Surrogate-model predictions

| Formula | Method | Remark | Result |
|---|---|---|---|
| orthorhombic Nb5B6 (010)/tetragonal SrO2 (001) | ML-r2SCAN+rVV10 | this method failed a lab check: work of separation | ideal work of separation (W_sep) 5.38 J/m^2 |
| orthorhombic TiGe2 (111)/monoclinic HfO2 (111) | ML-r2SCAN+rVV10 | this method failed a lab check: work of separation | ideal work of separation (W_sep) 0.86 J/m^2 |
| Pm-3m TiIr3(111) on P4/mmm TiAl(001) | ML-r2SCAN+rVV10 | - | ideal work of separation (W_sep) 5.72 J/m^2 |
| P63/mmc TaS2(0001) on C2/c BiVO4(110) | ML-r2SCAN+rVV10 | this method failed a lab check: work of separation | ideal work of separation (W_sep) 0.34 J/m^2 |
| cubic Nb3Au (110)/tetragonal HfO2 (001) | ML-r2SCAN+rVV10 | this method failed a lab check: work of separation | ideal work of separation (W_sep) 2.69 J/m^2 |
| tetragonal CoSn2 (100)/cubic Li2O (111) | ML-r2SCAN+rVV10 | this method failed a lab check: work of separation | ideal work of separation (W_sep) 0.46 J/m^2 |
| cubic Al (110)/tetragonal LaCuOSe (101) | ML-r2SCAN+rVV10 | this method failed a lab check: work of separation | ideal work of separation (W_sep) 1.3 J/m^2 |
| Na(110) on Si-ended V3Si(111) (A15 structure) | ML-r2SCAN+rVV10 | this method has passed no lab check, and failed one on pairs that react | separation work 1.27 J/m^2 |
| Be (0001)/Zr-terminated SrZrO3 (101) stack | ML-r2SCAN+rVV10 | this method failed a lab check: a work of adhesion's change between two substrates | separation work 1.32 J/m^2 |
| hexagonal Ta2GaC (0001)/cubic YMg (110) | ML-r2SCAN+rVV10 | - | ideal work of separation (W_sep) 3.36 J/m^2 |
| cubic CaF2 (110)/trigonal Ge2Sb2Te5 (0001) | ML-r2SCAN+rVV10 | - | ideal work of separation (W_sep) 0.27 J/m^2 |
| cubic NdPt2 (110)/cubic LaRh2 (110) | ML-r2SCAN+rVV10 | - | ideal work of separation (W_sep) 3.85 J/m^2 |